Predictions of a model fitted to DFT for possibly hypothetical materials (not calculations)

When hexagonal LiTaS2 in P63/mmc, hexagonal is calculated with ML-r²SCAN, the orientation-averaged linear expansion coefficient α(300 K) is 12.4 ppm/K.
We ran ML-r²SCAN and r²SCAN+rVV10 on monoclinic Ni(NO3)2·2H2O in P21/c, monoclinic and found that its ε_inf is 2.75.
We ran ML-r²SCAN on an amorphous SiO2/HfO2 gate stack with 75% Al–25% Tc oxide dipole layer (remark: a learned potential made the glass; this method failed a lab check; the HfO2 is largely crystalline) and found that its Vth change is 0.041 V.
We ran ML-r²SCAN+rVV10 on tetragonal CoSn2 (110)/cubic InSb (111)A (remark: this method failed a lab check) and found that its work of separation per unit area is 1.19 J m-2.
When cubic LaAl4Zn in F-43m, cubic is calculated with ML-PBEsol + spin-orbit coupling, the bulk resistivity at room temperature is 27.7 uOhm cm.
When a-In2O3-SnO2-SiO2 (29.9 mol% In2O3 and 29.9 mol% SiO2, balance SnO2) is calculated with ML-r²SCAN+rVV10 (remark: a learned potential made the glass), the formation energy relative to the pure elements is -2.05 eV atom⁻¹.
When hexagonal Er3NaGeS7 in P63, hexagonal is calculated with ML-r²SCAN, the static dielectric constant is 15.2.
When ScAu on CdSe (10-10) is calculated with ML-r²SCAN with HSE06 band edges (remark: this method failed a lab check), the n-type SBH is -0.27 eV.